{"compound": "monoclinic C12H10N2O4SZn", "space_group": "No. 15", "method": "ML-r2SCAN+rVV10", "electron band mass [mₑ]": 6.5}
{"compound": "AuIn2(111)/1L MoS2 contact", "method": "ML-r2SCAN+rVV10 with HSE06 band edges", "remark": "this method failed a lab check", "electron barrier height [eV]": 0.42}
{"compound": "Ga-ended 211 MAX-structured Ti2GaC(0001) covered by Pt(111)", "method": "ML-r2SCAN+rVV10", "remark": "this method failed a lab check", "interface separation energy [J/m2]": 4.29}
{"compound": "MgGaPS", "space_group": "R3m", "method": "ML-HSEsol", "static εr": 8.6}